# Neural-network predictions for materials that may not exist

Calculations on Zr2Ni on Ge(111) with ML-r²SCAN yield an interface energy E_int of -0.8 J/m^2.

With ML-r²SCAN+rVV10, we obtain for Pt3Sn(111) on W-ended WC(0001) (tungsten carbide structure) (remark: this method failed a lab check) a separation work of 4.7 J/m^2.